Surrogate-model predictions

crystal & functional & remark & W$_{sep}$ [J/m^2] \\
\hline
film of monoclinic BiVO$_4$(010) on trigonal SrSb$_2$O$_6$(10$\bar{1}$2) & ML-r2SCAN+rVV10 & - & 1.06 \\
film of C15 ZrW$_2$(110) on sulvanite-type Cu$_3$VSe$_4$(110) & ML-r2SCAN+rVV10 & this method failed a lab check: work of separation & 2.96 \\
Fm-3m NiSi2(111) on Pm-3m PrB6(111) & ML-r2SCAN+rVV10 & - & 1.57 \\
Hf(0001)/Hf-terminated SrHfO$_3$(010) interface & ML-r2SCAN+rVV10 & this method failed a lab check: a work of adhesion's change between two substrates & 1.97 \\
C2/c Pd5B2(100) on R-3m PtCoO2(0001) & ML-r2SCAN+rVV10 & - & 4.84 \\
Cmmm Ta5B6(010) on P-3m1 CaCd2Sb2(10-11) & ML-r2SCAN+rVV10 & this method failed a lab check: work of separation & 1.43 \\
P63/m LaBr3(10-10) on P4/mmm K2PdCl4(100) & ML-r2SCAN+rVV10 & - & 0.24 \\
Pm-3m Cu3Au(111) on F-43m CdTe(111)B & ML-r2SCAN+rVV10 & this method failed a lab check: work of separation & 1.19 \\
film of tetragonal Sn(100) on trigonal BaZnO$_2$(01$\bar{1}$2) & ML-r2SCAN+rVV10 & this method failed a lab check: work of separation & 0.96 \\
film of β-Ta$_2$N(0001) on monoclinic Nb$_6$C$_5$(11$\bar{1}$) & ML-r2SCAN+rVV10 & - & 4.77 \\
film of cubic LiZn(111) on rhombohedral KPrS$_2$(0001) & ML-r2SCAN+rVV10 & this method failed a lab check: work of separation & 0.57 \\
film of tetragonal TaTe$_4$(100) on orthorhombic SrCaGe(100) & ML-r2SCAN+rVV10 & this method failed a lab check: work of separation & 1.46 \\